Estimates, from a fitted model

For each compound: ML-estimated room-temperature thermal conductivity [W/(cm K)]; ML-estimated Young's modulus E [gigapascals]; ML-estimated atomic volume [Å³]
As5Mo6S (C2/m) | 0.08 230 16.24
ErGa3O10Zn4 | 0.076 150 11.94
Ba2HgH2O4 | 0.015 41 15.83
EuZn3GeSb2P2 | 0.019 77 23.0
TmSBr (P4/nmm) | 0.027 42 27.9
Dy6FeS2 | 0.014 90 23.8
EuAl2As2 | 0.060 90 24.0
CeBr4 | 0.009 22 33.1
Hg2H3I | 0.012 15 21.6
Rb3Ge2Br11 | 0.0055 16 32.8
V2TaZn2Mo6Se18 | 0.022 90 20.5
V2CrAgBi2O10 | 0.012 90 13.59
RbAlTe2 (C2/c) | 0.012 19 36.9
RbTmSe2 | 0.023 62 29.5
CsIn3Te2Se3 | 0.0057 27 35.1
Ca0.7Sr0.3F2 | 0.040 100 14.33
K5SiAs3 | 0.010 24 31.1
Eu10Ga3Fe2As11 | 0.012 76 25.5
K2HI3 | 0.0075 15 36.7
NiSn2Te4 | 0.025 43 27.8
Sn4Ni7P0.01As5.99 (Im-3m) | 0.20 130 16.15
Y0.98Ca0.02OBr | 0.035 67 20.1
CdAgI3 | 0.0033 20 34.8
CBr | 0.027 16 21.3
KAlS2 (C2/c) | 0.024 30 25.3
KCd2Br5 (I4/mcm) | 0.0059 20 31.1
Cu3NbS3.93Se0.07 | 0.038 62 20.4
In0.2Al0.8Se | 0.039 39 25.6
P3PdI13 | 0.0072 13 39.6
CoAgS2 (I-42d) | 0.033 69 17.72
SnS0.8Te0.2 | 0.0072 45 26.3
Sc2NiO4 | 0.065 190 11.28